In place of calculations or measurements, all entries below give a machine-learned model's estimate of what the named method would yield. Some random noise has been added.

The entry for a layer of Mg(0001) on a substrate of LiF(110) (rock salt structure) with an amount of N equivalent to 1/3 ML sandwiched between them (remark: not checked against measurements) records the ML-predicted r2SCAN work of separation (relaxed, with the impurity staying on whichever surface gives the lower energy) as about 1.0 J/m2.
Turning to an interface holding O at 0.30 monolayer coverage between Ag(001) and delafossite-type PtCoO2(01-12) (remark: this method has passed no lab check, and failed one on pairs that react), the ML-predicted r2SCAN+rVV10 film-substrate work of separation (including relaxation, with the impurity remaining on the surface where it is more stable) amounts to 1.61 J/m².
In the case of AlF3(10-10) (rhombohedral trifluoride structure) coated with Ga(010), with 8.3e14 atoms/cm² of Mg at the boundary (remark: this method failed a lab check: a work of adhesion's change between two substrates), the work of separation after relaxation from ML-predicted r2SCAN+rVV10 is about 0.7 J/m2.
For the interfacial work of separation (both surfaces relaxed, impurity retained by the one that binds it more strongly) for the TiN(001)/bixbyite-type Y2O3(110) stack with Zr at a dose of 7.6e14 cm^-2 between the layers (remark: not checked against measurements), the ML-predicted r2SCAN value is 1.5 J/m².
With ML-predicted r2SCAN, the relaxed adhesion energy (work per area to split the interface, minimized over which surface keeps the impurity) for the interface between Cu(111) and TiSi-ended Ti5Si3(0001) (Mn5Si3 structure) containing an amount of S equivalent to 0.11 ML (remark: not checked against measurements) is 1.53 J/m².
Density functional theory with ML-predicted r2SCAN puts the relaxed separation work (lower of the values for leaving the impurity on the film or on the substrate) for the In(101)/HfO2(-111) (baddeleyite structure) interface after the addition of Cl at 6.9 atoms per nm² (remark: not checked against measurements) at 0.64 J/m2.
With the ML-predicted r2SCAN+rVV10 functional, the relaxed work of separation (cost per unit area of detaching the film, with the impurity on the more favourable face) for the interface between K(110) and rock salt-type TaN(110) containing Cr at 6.5 atoms per nm² (remark: this method has passed no lab check, and failed one on pairs that react) works out to 1.0 J/m².
Turning to Ir(001) deposited over 3.3e14 H atoms per square centimetre on LaAlO3(11-20) (rhombohedral perovskite structure) (remark: this method failed a lab check: a work of adhesion's change between two substrates), the ML-predicted r2SCAN+rVV10 relaxed film-substrate work of separation amounts to about 1.3 J/m2.
For the Mo(110)-on-LaOCl(001) (matlockite structure) interface carrying O at an areal density of 13.1 nm^-2 (remark: this method failed a lab check: a work of adhesion's change between two substrates), ML-predicted r2SCAN+rVV10 gives the relaxed work of separation (cost per unit area of detaching the film, with the impurity on the more favourable face) as 0.4 J/m².
For the Ni(111)/ZrO2(101) (tetragonal zirconia structure) junction incorporating B at an areal density of 4.4 nm^-2 (remark: this method failed a lab check: a work of adhesion's change between two substrates), the relaxed separation work at the ML-predicted r2SCAN+rVV10 level of theory is 2.2 J/m2.
For reference, the ML-predicted r2SCAN separation energy per unit area (after relaxation, impurity kept on the side that minimizes the energy) for the NiAl(110)/rock salt-type ZrC(001) interface after the addition of a sheet density of 6.0e14 B atoms per cm² (remark: not checked against measurements) is 3.29 J/m².
Here the work of separation after relaxation for RuAl(110) in contact with Mg-ended cubic perovskite-type KMgF3(001) across an interface containing 7.4 atoms/nm² of Cl (remark: this method failed a lab check: a work of adhesion's change between two substrates) is given by ML-predicted r2SCAN+rVV10 as about 0.23 J/m².
Result for Re(0001) on rock salt-type TiC(110) with F impurities at 7.6e14 cm⁻² where the two meet (remark: this method has passed no lab check, and failed one on pairs that react), ML-predicted r2SCAN+rVV10 level, impurity-modified work of separation: 1.5 J/m2.
Next is rhombohedral perovskite-type LaAlO3(11-20) covered first with a sheet density of 3.7e14 B atoms per cm² and then with V(110) (remark: not checked against measurements), where ML-predicted r2SCAN puts the relaxed work of separation (cost per unit area of detaching the film, with the impurity on the more favourable face) at 1.9 J/m².
Note on Cu(111)/K2NiF4-type Sr2TiO4(001) with 1.2e15 N atoms per square centimetre between film and substrate (remark: not checked against measurements): relaxed separation energy per unit area with ML-predicted r2SCAN is 0.1 J/m2.
